A machine-learned model estimated all of the following values to approximate the stated functional; they are not calculations or measurements. Some random noise has been added.

The value we adopt for the ML-estimated HSE06 binding energy (positive if they attract) (between neutral defects) of N on O's site next to interstitial Na in rutile TiO2 (P42/mnm) is about 2.3 eV.
The Eb for neutral pair from neutral constituents (> 0 is attractive) for a Hf_i-B_W pair in 2H-WSe2, according to ML-estimated HSE06, is 4.3 eV.
Evaluating the pairing energy (neutral defects, positive if bound) for a defect pair of a tin dopant on a titanium site and the nitrogen interstitial in anatase TiO2 with ML-estimated HSE06 gives 0.23 eV.
In ML-estimated HSE06, the binding energy E_b (isolated defects minus complex) for neutral pair from neutral constituents associated with the vacancy–Nb complex (VCu–NbCu) in cuprite (Cu₂O) is 2.01 eV.
The ML-estimated HSE06 number for the binding energy (positive if they attract) (between neutral defects) of Cr_Ga–v_Ga in CuAu-type In₀.₅Ga₀.₅As (ordered alloy) is 0.54 eV.
The binding energy E_b (positive = bound) for neutral pair from neutral constituents that ML-estimated HSE06 assigns to Te on P's site next to interstitial H in zinc-blende GaP (F-43m) is 0.0 eV.
Within ML-estimated HSE06, the Eb (neutral defects, positive if bound) for a defect pair of a fluorine dopant on an oxygen site and an interstitial vanadium atom in anatase (TiO₂) comes to -0.6 eV.
In the ML-estimated HSE06 description of a single boron adatom and molybdenum substituting for W in adjacent positions in the monolayer WS$_{2}$ lattice, the neutral-state binding energy is 1.34 eV.
The value we adopt for the ML-estimated HSE06 binding energy (cost of moving the two defects far apart, all species neutral) of a vacant Se site and carbon at a site normally held by Mo in adjacent positions in the monolayer MoSe$_{2}$ lattice is 2.1 eV.
In the case of a vacancy of As next to Fe on Al's site in zinc-blende AlAs (F-43m), the pair binding energy (positive = bound) for neutral pair from neutral constituents from ML-estimated HSE06 is 0.55 eV.
The entry for F on O's site next to interstitial F in anatase TiO2 (I41/amd) records the ML-estimated HSE06 Eb for neutral defects (energy cost of separating the pair) as about 3.2 eV.
The table lists the ML-estimated HSE06 binding energy (positive if they attract) (between neutral defects) for Bi(N)-Pt(i) in hexagonal boron nitride as 2.24 eV.
The ML-estimated HSE06 result for the binding energy (positive if they attract) (between neutral defects) of a complex of vanadium in an interstitial position and a phosphorus-on-oxygen substitution in α-SnO (#129) is 1.0 eV.
Applied to the Co–Ge complex (Co_i–Ge_Ga) in beta-gallia, ML-estimated HSE06 gives the Eb for neutral pair from neutral constituents (energy released on pairing) as about 0.38 eV.
